Neural-network predictions for materials that may not exist (not calculations):

sodium copper hafnium oxide (NaCu3Hf2O6) [#12], (10-1) facet | ML-DFT (r2SCAN) | ionisation energy 4.69 eV
Rb3Cu3P2 [R-3m], Li on P's site | ML-r2SCAN with HSE06 band edges (remark: further charges may be stable) | (0/1-) charge transition level above the VBM 1.27 eV
BaLaF5 [P4/mmm] | ML-DFT (r2SCAN) | electron effective mass m* 19.0 m_e
MnB/3C-SiC(110) Schottky junction | ML-DFT (r2SCAN) | interface energy per unit area 3.49 J/m²
two-layer SbMnSeO6 slab | ML-r2SCAN+rVV10 (remark: this method failed a lab check) | separation work 0.452 J/m²
amorphous P82Hf11Ti7 oxide | ML-DFT (r2SCAN) (remark: a learned potential made the glass) | static dielectric constant 6.63
ZrGe2/ZnO(000-1) Schottky junction | ML-r2SCAN with HSE06 band edges (remark: this method failed a lab check) | barrier height ΦBn 0.38 eV
Cs4B9S9 [P-1] | ML-DFT (r2SCAN) | effective hole mass 9.1 m_e
Ti2GeC [#194], (11-21) facet | ML-DFT (r2SCAN) | adsorption energy of CH3 calculated with the r²SCAN functional -0.08 eV
ZrSe2 monolayer/Tl(0001) interface | ML-r2SCAN+rVV10 with HSE06 band edges (remark: this method failed a lab check) | barrier height ΦBn 0.21 eV
Rb6Hg3Ge2Se11 [#55] | ML-r2SCAN+rVV10 | ΔHf -0.85 eV/atom
Li2Sc10Cu3As2Pt3O30 [#14] | ML-DFT (r2SCAN) | effective hole mass 9.9 m_e
lithium lanthanum cadmium oxide (Li3La3Cd2O2) [#127], (211) facet | ML-r2SCAN+rVV10 | surface energy γ 0.96 J/m²
Ca-Y-Hf-Ru compound CaY7Hf2Ru7 [#69] | ML-DFT (r2SCAN) | ħω_p 3.55 eV
La9AsPdSe2N2 [Cmmm] | ML-r2SCAN+rVV10 | bulk modulus 69 GPa
Hf2Mn2Al [P4/mbm] | ML-DFT (r2SCAN) | estimated energy band gap 0.00 eV